Estimated by a model fitted to DFT

Fm-3m Pd(110) on P63/mmc NiSb(10-10) by ML-predicted r²SCAN+rVV10 => work of separation 3 J/m^2
film of D03 LaMg3(110) on cubic TiRu(110) by ML-predicted r²SCAN+rVV10 => work of separation 3 J/m^2